# Values estimated by a neural network for possibly hypothetical materials (not calculations)

ZrZn2S4 (space group I-42m, no. 121)
functional: ML-r2SCAN shifted to the HSE06 gap
static index of refraction (electronic only): 2.4

K2ZnNbS4 (space group Fddd, no. 70)
functional: ML-r2SCAN+rVV10 shifted to the HSE06 gap
static index of refraction (electronic only): 2.2

Sr2Ag2NiO2Se2 (space group I4/mmm, no. 139)
functional: ML-r2SCAN shifted to the HSE06 gap
static index of refraction (electronic only): 2.5

YTmPbSe4 (space group P-4m2)
functional: ML-r2SCAN+rVV10 shifted to the HSE06 gap
static index of refraction (electronic only): 2.9

Sb2Se2S (space group Pnma)
functional: ML-r2SCAN+rVV10 shifted to the HSE06 gap
static index of refraction (electronic only): 4.0

Fe(ClO4)2 (space group R-3, no. 148)
functional: ML-r2SCAN+rVV10 shifted to the HSE06 gap
static index of refraction (electronic only): 1.7

MnAl2SSe3 (space group P1, no. 1)
functional: ML-r2SCAN+rVV10 shifted to the HSE06 gap
static index of refraction (electronic only): 2.3

BaMn2O(AsO4)2 (space group C2, no. 5)
functional: ML-r2SCAN+U shifted to the HSE06 gap
static index of refraction (electronic only): 1.9

Sr6InRu2O12 (space group C2/m, no. 12)
functional: ML-r2SCAN shifted to the HSE06 gap
static index of refraction (electronic only): 2.5

Sc5HfTaN8 (space group P1, no. 1)
functional: ML-r2SCAN shifted to the HSE06 gap
static index of refraction (electronic only): 2.9

LaYTe3 (space group Pnma, no. 62)
functional: ML-r2SCAN+rVV10 shifted to the HSE06 gap
static index of refraction (electronic only): 3.1

CaCeO2Br (space group Cmc2_1, no. 36)
functional: ML-r2SCAN+U shifted to the HSE06 gap
static index of refraction (electronic only): 1.8

Li2In2TiS6 (space group Cc, no. 9)
functional: ML-r2SCAN shifted to the HSE06 gap
static index of refraction (electronic only): 2.5

NaGaSiO4 (space group P31c, no. 159)
functional: ML-r2SCAN shifted to the HSE06 gap
static index of refraction (electronic only): 1.56

Fr2Al2O(OH)6 (space group P2_1, no. 4)
functional: ML-r2SCAN shifted to the HSE06 gap
static index of refraction (electronic only): 1.58

CaBiO2At (space group Cmcm)
functional: ML-r2SCAN shifted to the HSE06 gap + spin-orbit coupling
static index of refraction (electronic only): 2.3

Ag2RhI5 (space group Cmcm, no. 63)
functional: ML-r2SCAN shifted to the HSE06 gap
static index of refraction (electronic only): 2.8

BeZn2N2 (space group P-43m, no. 215)
functional: ML-r2SCAN shifted to the HSE06 gap
static index of refraction (electronic only): 2.4

Ba7SrAl7FeSb8O40 (space group Pc, no. 7)
functional: ML-r2SCAN shifted to the HSE06 gap
static index of refraction (electronic only): 1.9

Cs2HfI3BrF2 (space group I4/mmm, no. 139)
functional: ML-r2SCAN+rVV10 shifted to the HSE06 gap
static index of refraction (electronic only): 1.8

CaMg(O2)2 (space group P21/c)
functional: ML-r2SCAN shifted to the HSE06 gap
static index of refraction (electronic only): 1.7

BiIn3Te6 (space group Pnma, no. 62)
functional: ML-r2SCAN+rVV10 shifted to the HSE06 gap
static index of refraction (electronic only): 3.7

GePtC4S12 (space group Pc, no. 7)
functional: ML-r2SCAN+rVV10 shifted to the HSE06 gap
static index of refraction (electronic only): 2.6

Li2HfAs2 (space group P-3m1, no. 164)
functional: ML-r2SCAN shifted to the HSE06 gap
static index of refraction (electronic only): 3.6